Output of a DFT surrogate (not calculations):

Calculations on MgO(2 1 0) (from the bulk band edges) with ML-r²SCAN+U yield a VBM depth below vacuum of 5.60 eV.
With ML-r²SCAN+rVV10, we obtain for the (011) surface of BaGa2Se4 (Cccm) (from the bulk band edges) a VBM depth below vacuum of 6.14 eV.
Calculations on Cs2SrTa2O7(1 1 2) (I4/mmm) (from the bulk band edges) with ML-HSE06 hybrid DFT yield a VBM depth below vacuum of 5.69 eV.
Calculations on the (010) surface of SrTiCl2F16 (P-1) (from the bulk band edges) with ML-HSE06 hybrid DFT yield a VBM depth below vacuum of 10.53 eV.
With ML-r2SCAN meta-GGA, we obtain for the (10-11) surface of BaCu2O3 (P-3m1) (from the bulk band edges) a VBM depth below vacuum of 3.94 eV.
With ML-r2SCAN meta-GGA, we obtain for Ag2CdGeO4(1 1 0) (I-4) (from the bulk band edges) a VBM depth below vacuum of 6.04 eV.
With ML-r²SCAN+rVV10, we obtain for Ag2SnTe2Se(1 0 0) (Cmc21) (from the bulk band edges) a VBM depth below vacuum of 5.04 eV.
Calculations on La2MnO2Se2(0 0 1) (P-4m2) (from the bulk band edges) with ML-r2SCAN meta-GGA yield a VBM depth below vacuum of 5.93 eV.
Calculations on BeSiP2(0 1 0) (Pna21) (from the bulk band edges) with ML-HSE06 hybrid DFT yield a VBM depth below vacuum of 5.92 eV.
With ML-HSE06 hybrid DFT, we obtain for Cu6SnWSe8(1 1 0) (F-43m) (from the bulk band edges) a VBM depth below vacuum of 5.39 eV.
Calculations on the (131) surface of ZnRe2N4 (Pbcm) (from the bulk band edges) with ML-HSE06 hybrid DFT yield a VBM depth below vacuum of 5.04 eV.